Surrogate-model predictions for known or invented materials (not calculations)

formula, symmetry, system, method, remark, result
Lu3CoGa5, "P-62m, no. 189", -, ML-HSE06 hybrid DFT, -, predicted band gap 0.00 eV
Cs4Pb9, "P2_1/c, no. 14", -, ML-HSE06 hybrid DFT, -, predicted band gap 0.87 eV
SrY2Zn8Co6, "R-3, no. 148", -, ML-PBEsol with spin–orbit coupling, -, resistivity at 300 K 71 μΩ cm
Ru-doped Al at 700 K, -, -, ML-r2SCAN meta-GGA, -, free energy of segregation to grain boundaries -0.48 eV
ZnBeSe2, "Pna2_1, no. 33", In dopant on a Se site (InSe), "an ML model of the study of a defect (r2SCAN+rVV10, against HSE06's band edges, with one trapped carrier's self-interaction removed)", further charges may be stable, "defect's formation energy in mid-gap, under the growth that favours it 3.35 eV"
ordered Mg0.75Hg0.25O, "Cmmm, no. 65", F dopant on an O site (FO), ML-HSE06 hybrid DFT, further charges may be stable, transition level above valence band (+1/0) 2.14 eV
BaSrCu2S3, "P2_12_12_1, no. 19", -, ML-r2SCAN+D4, -, bulk modulus 54 GPa
HfZrSnO6, "P2_1/c, no. 14", "Hf–Sn antisite pair, charge: 0", ML-r2SCAN meta-GGA, -, energy to exchange two nearby atoms -0.10 eV